Approximate values from a learned model for materials that may not exist

compound	space group	theory	remark	maximum zone-center phonon frequency (no LO-TO splitting) [cm-1]
CaSbF5	Cc	ML-DFT (r2SCAN)	without LO-TO splitting	555
Hf$_{2}$TiO$_{6}$	#41	ML-hybrid DFT (HSE06)	without LO-TO splitting	818
Ta$_{2}$ZnBa$_{3}$O$_{9}$	#3	ML-r2SCANh	without LO-TO splitting	826
Re$_{3}$TiO$_{8}$	#166	ML-r2SCAN+rVV10	without LO-TO splitting	765
Ra4YbF10	R-3m	ML-PBEsol+U	without LO-TO splitting	343
YAg$_{2}$NaBr$_{6}$	#146	ML-r2SCAN+rVV10	without LO-TO splitting	205
GaAl$_{2}$Ti$_{4}$Na$_{2}$N$_{9}$	#2	ML-DFT (r2SCAN)	without LO-TO splitting	811
AlNdSrGeO$_{6}$	#15	ML-r2SCAN0	without LO-TO splitting	843